Q: What does ML-r2SCAN+U shifted to the HSE06 gap give for K3SrNp2O9 (P3m1)?
A: The refractive index at 589 nm (across c) is 2.02.

Q: What does ML-r2SCAN+rVV10 shifted to the HSE06 gap give for Sr<sub>5</sub>Sb<sub>2</sub>O<sub>2</sub> (P4/mmm, no. 123)?
A: The refractive index at 589 nm (across c) is 2.93.

Q: What does ML-r2SCAN+rVV10 shifted to the HSE06 gap give for Bi<sub>3</sub>SbSe<sub>6</sub> (R-3m, no. 166)?
A: The refractive index at 589 nm (across c) is 5.86.

Q: What does ML-r2SCAN+U+rVV10 shifted to the HSE06 gap give for K<sub>2</sub>BaBr<sub>4</sub> (I4/mmm, no. 139)?
A: The refractive index at 589 nm (across c) is 1.68.

Q: What does ML-r2SCAN shifted to the HSE06 gap + SOC give for Sr<sub>3</sub>Bi(BO<sub>3</sub>)<sub>3</sub> (R-3, no. 148)?
A: The refractive index at 589 nm (across c) is 1.91.

Task: estimate the ML-r2SCAN+rVV10 shifted to the HSE06 gap result for LiAl<sub>2</sub>Ag<sub>3</sub>Sb<sub>2</sub>Se<sub>8</sub> (I-4, no. 82).
Answer: refractive index at 589 nm (across c) 3.56

Task: estimate the ML-r2SCAN+rVV10 shifted to the HSE06 gap result for GaIn<sub>3</sub>O<sub>4</sub>Br<sub>4</sub> (P4mm, no. 99).
Answer: refractive index at 589 nm (across c) 2.06

Q: What does ML-r2SCAN+rVV10 shifted to the HSE06 gap give for KSnCl<sub>3</sub> (potassium trichlorostannate) (R3c, no. 161)?
A: The refractive index at 589 nm (across c) is 1.94.

Task: estimate the ML-r2SCAN+U+rVV10 shifted to the HSE06 gap result for PbMnIn<sub>2</sub>I<sub>6</sub> (R3, no. 146).
Answer: refractive index at 589 nm (across c) 2.66

Task: estimate the ML-r2SCAN+rVV10 shifted to the HSE06 gap result for Ca<sub>5</sub>La<sub>2</sub>Po<sub>2</sub>BiP<sub>3</sub> (R3m, no. 160).
Answer: refractive index at 589 nm (across c) 3.95

Task: estimate the ML-r2SCAN+U shifted to the HSE06 gap result for AgMgFeF<sub>6</sub> (P-31c, no. 163).
Answer: refractive index at 589 nm (across c) 1.59

Q: What does ML-r2SCAN+rVV10 shifted to the HSE06 gap give for RbMnAs (P4/nmm, no. 129)?
A: The refractive index at 589 nm (across c) is 3.39.

Q: What does ML-r2SCAN+rVV10 shifted to the HSE06 gap give for RbNaTl<sub>2</sub>Cl<sub>8</sub> (I-4, no. 82)?
A: The refractive index at 589 nm (across c) is 1.89.

Task: estimate the ML-r2SCAN shifted to the HSE06 gap result for KMn<sub>2</sub>ZnCdAs<sub>2</sub>P (P-42m, no. 111).
Answer: refractive index at 589 nm (across c) 4.00

Task: estimate the ML-r2SCAN shifted to the HSE06 gap result for ZnUGeO<sub>6</sub> (P-31c, no. 163).
Answer: refractive index at 589 nm (across c) 2.19

Task: estimate the ML-r2SCAN+rVV10 shifted to the HSE06 gap result for Ca<sub>4</sub>GeSe<sub>5</sub> (I4, no. 79).
Answer: refractive index at 589 nm (across c) 2.76

Task: estimate the ML-r2SCAN+rVV10 shifted to the HSE06 gap result for BiSI (P3m1).
Answer: refractive index at 589 nm (across c) 3.57

Q: What does ML-r2SCAN shifted to the HSE06 gap + SOC give for Sn<sub>2</sub>TeI<sub>2</sub> (R-3m, no. 166)?
A: The refractive index at 589 nm (across c) is 4.59.

Task: estimate the ML-r2SCAN shifted to the HSE06 gap result for MgGa<sub>2</sub>GeP<sub>4</sub> (I-42m, no. 121).
Answer: refractive index at 589 nm (across c) 3.29

Q: What does ML-r2SCAN+rVV10 shifted to the HSE06 gap give for CsCaScF<sub>6</sub> (P321, no. 150)?
A: The refractive index at 589 nm (across c) is 1.43.

Q: What does ML-r2SCAN shifted to the HSE06 gap + SOC give for Np<sub>5</sub>Al<sub>3</sub>Cl<sub>12</sub> (R-3c, no. 167)?
A: The refractive index at 589 nm (across c) is 2.39.

Q: What does ML-r2SCAN shifted to the HSE06 gap give for RbBa<sub>2</sub>Cr<sub>2</sub>H<sub>11</sub> (I4/mmm, no. 139)?
A: The refractive index at 589 nm (across c) is 1.87.

Task: estimate the ML-r2SCAN shifted to the HSE06 gap result for Sr<sub>5</sub>Ca<sub>5</sub>Sb<sub>6</sub>BrCl (R3m, no. 160).
Answer: refractive index at 589 nm (across c) 3.44

Q: What does ML-r2SCAN+U shifted to the HSE06 gap give for RbInCrF<sub>6</sub> (P3m1, no. 156)?
A: The refractive index at 589 nm (across c) is 1.50.

Task: estimate the ML-r2SCAN+rVV10 shifted to the HSE06 gap result for Ce3InSnPb4Br24 (P312).
Answer: refractive index at 589 nm (across c) 2.11

Q: What does ML-r2SCAN+rVV10 shifted to the HSE06 gap give for AgLiCeBr<sub>6</sub> (P-31c, no. 163)?
A: The refractive index at 589 nm (across c) is 2.71.

Task: estimate the ML-r2SCAN+U shifted to the HSE06 gap result for Ni<sub>2</sub>SnGeO<sub>6</sub> (R3, no. 146).
Answer: refractive index at 589 nm (across c) 2.07

Q: What does ML-r2SCAN shifted to the HSE06 gap give for Li<sub>3</sub>Sc<sub>3</sub>ZrSe<sub>8</sub> (R3m, no. 160)?
A: The refractive index at 589 nm (across c) is 3.31.

Q: What does ML-r2SCAN shifted to the HSE06 gap give for KCdIO<sub>6</sub> (P312, no. 149)?
A: The refractive index at 589 nm (across c) is 1.79.

Task: estimate the ML-r2SCAN+rVV10 shifted to the HSE06 gap result for Cs<sub>2</sub>CuI<sub>7</sub> (I4/mmm, no. 139).
Answer: refractive index at 589 nm (across c) 1.57

Q: What does ML-r2SCAN shifted to the HSE06 gap give for BaLiTcF7 (R-3m)?
A: The refractive index at 589 nm (across c) is 1.57.

Q: What does ML-r2SCAN+rVV10 shifted to the HSE06 gap give for AgSr<sub>2</sub>AlSe<sub>4</sub> (I-42m, no. 121)?
A: The refractive index at 589 nm (across c) is 2.54.